TaAg3Se4 displays an ML-estimated band gap energy of 1.81 eV. CaOsO3 displays an ML-estimated resistivity of 150 μΩ·cm.